Estimates, from a fitted model

ML-estimated θ_D [kelvins]:
I4/m Sr2CuTe0.1W0.9S6 = 240
SrSi3 = 410
Fe0.92Mo0.08 = 440
Hf0.74Ta0.26 = 150
Eu0.83Ba0.17Cd2P2 = 260
Im-3m V0.96Ta0.04 = 360
NbIrS = 310
InAg = 180